Surrogate-model predictions

HfRu(110)/SnSe(100) [Pnma] junction by ML-estimated r2SCAN+rVV10 (remark: this method failed a lab check: work of separation) -> work per unit area to separate the interface into two free surfaces 1.9 J/m²
MoC(10$\bar{1}$1) covered by Rh(001) by ML-estimated r2SCAN+rVV10 (remark: this method has passed no lab check, and failed one on pairs that react) -> reversible work per unit area to separate the interface into two free surfaces 5.2 J/m²
Fm-3m ScSe(100) on Im-3m Na(110) by ML-estimated r2SCAN+rVV10 -> work per unit area to separate the interface into two free surfaces 0.5 J/m²
SnO(001)/Ba$_{2}$PdF$_{6}$(100) junction by ML-estimated r2SCAN+rVV10 -> work per unit area to separate the interface into two free surfaces 0.3 J/m²